Estimated by a model fitted to DFT

polar orthorhombic HfO2, nearest-neighbor pair of substitutional Na on the Hf sublattice and a Mg atom occupying a Hf site | ML-estimated HSE06 (remark: shallow levels aren't counted) | transition level above valence band (-1/-3): 1.63 eV
wurtzite GaN (P63mc), Si on Ga's site next to a vacancy of Ga | ML-predicted HSE06 (remark: shallow levels aren't counted) | location of ε(-1/-2) above the valence band edge: 1.88 eV
θ-Al2O3, F_O-Zn_Al pair | ML-predicted HSE06 (remark: shallow levels aren't counted) | transition level above valence band (+1/0): 0.34 eV
HfZrO4 (Pc), In_Zr substitutional defect and the Mg-on-Hf substitution on neighbouring sites, an ordered alloy | ML-HSE06 (remark: shallow levels aren't counted) | transition level above valence band (0/-1): 1.01 eV